Estimates, from a fitted model

ML-estimated lattice constant a [Å]
LaNdOSTe (space group P4/nmm) 4.45
BaSr2As1.89P0.11 (space group I4/mmm) 5.65
B6HO10Rb3 (space group R3m) 11.3
AgFeMg2 (space group F-43m) 6.5
Li0.25Gd0.75 (space group P63/mmc) 5.12
NbS4Y (space group Fm-3m) 8.0
F12Mg2PdRb4 (space group I41/amd) 7.3
F3Sb16Tb9 (space group P63/m) 6.9
CoNi0.9Pr2.1 (space group P42/mnm) 6.6
CCa4Mn3O15Sr3 (space group P63) 7.6
Co3Sn1.26In0.74S2 (space group R-3m) 5.28
Ga2NiPr (space group I4mm) 4.28
GdIr (space group Pm-3m) 3.53
CaCo5 (space group P6/mmm) 4.96
MgH1.6F0.4 (space group P42/mnm) 4.45
AsPt3 (space group P63/mmc) 5.12
Ga2Sn0.3Mn5P0.7 (space group I4/mcm) 6.5
Rb2Mg(SiO3)2 (space group R-3m) 6.8
La0.743Fe3.52Co0.48Sb12 (space group Im-3) 9.6
BaCuInP2 (space group I4/mmm) 4.17
MnCo0.04Cu0.96Sb (space group F-43m) 6.4
Ag3ClCrTe4 (space group P4/nmm) 8.7
Zr6RhTe2 (space group P-62m) 7.8
HoSn2Ir2 (space group I4/mmm) 4.47